Surrogate-model predictions

Task: estimate the ML-predicted HSE06 result for Al occupying one Ti site adjacent to substitutional Hf on the Ti site in rutile TiO2.
Answer: binding energy (attraction positive) for Al_Ti(0) + Hf_Ti(0) → Al_Ti–Hf_Ti(0) 0 eV

Q: What does ML-HSE06 give for Re on the Sn sublattice and the F-on-O substitution side by side in rutile SnO2 in P42/mnm?
A: The stabilization energy of the pair in F_O(+1) + Re_Sn(+2) → F_O–Re_Sn(+3) is -0.81 eV.

Q: What does ML-estimated HSE06 give for a complex of the N_Sb substitutional defect and the Ag_Ga substitutional defect at nearest-neighbour separation in zinc-blende GaSb in F-43m?
A: The stabilization energy of the pair in Ag_Ga(0) + N_Sb(0) → Ag_Ga–N_Sb(0) is 0.5 eV.

Task: estimate the surrogate HSE06 result for a nearest-neighbor pair of a vacant S site and B at a Zn site in cubic ZnS (remark: shallow levels aren't counted).
Answer: ε(0/-1) above the valence band maximum 2.64 eV

Q: What does estimated r2SCAN give for substitutional Ge on the Zn sublattice diffusing with a Zn vacancy with charge -2 in ZnSe in F-43m (zinc-blende)?
A: The kinetic barrier to long-range diffusion is 1.61 eV.

Q: What does ML-HSE06 give for Be at a site normally held by Al and a vacancy left by a missing O atom side by side in θ-Al2O3?
A: The fixed-charge binding energy for Be_Al(-1) + v_O(+2) → Be_Al–v_O(+1) is 2.26 eV.

Task: estimate the ML-predicted HSE06 result for substitutional Sc on the Si site in the first coordination shell of a single Ni interstitial in 4H-SiC in P63mc.
Answer: binding energy for Sc_Si(-1) + Ni_i(0) → Sc_Si–Ni_i(-1) 0.49 eV

Task: estimate the ML-HSE06 result for the Hf-on-Zr substitution directly beside B substituting for Zr in monoclinic ZrO2.
Answer: pair binding energy at total charge -2 0.06 eV

Task: estimate the estimated HSE06 result for interstitial F next to interstitial Li in C in Fd-3m.
Answer: binding energy in the neutral charge state 6.61 eV

Task: estimate the ML-predicted HSE06 result for Li occupying one Mo site and W occupying one Mo site on neighbouring sites in molybdenite (MoS2) in P63/mmc.
Answer: binding energy of the 0 complex 0.05 eV

Task: estimate the estimated HSE06 result for beryllium at an indium site paired with a C_i interstitial in bixbyite In2O3 (remark: shallow levels aren't counted).
Answer: transition level above valence band (+3/+1) 2.33 eV

Q: What does surrogate HSE06 give for Sb on La's site next to Sr on La's site in hexagonal La2O3 (remark: shallow levels aren't counted)?
A: The +1/-1 ionization level above the VBM is 3.05 eV.